{"formula": "amorphous SiO2/HfO2 with a dipole layer of Cs oxide", "xc": "ML-DFT-r2SCAN", "remark": "a learned potential made the glass; this method failed a lab check; the HfO2 is largely crystalline", "threshold voltage shift [V]": -2.185}